A fitted model's guesses for known or invented materials (not first-principles results)

[ML-r2SCAN+rVV10 with HSE06 band edges] Sr2GeSe4(010) covered by VP(10-10), coincidence cell 2 (remark: this method failed a lab check): electron barrier = 1.33 eV